Compound, Method, Remark, Valence-band edge of YLuO3 above that of NaSbO3 [eV]
YLuO3/NaSbO3 on SrTiO3(001), an ML model of a dielectric-dependent hybrid + SOC, this method failed a lab check, 1.2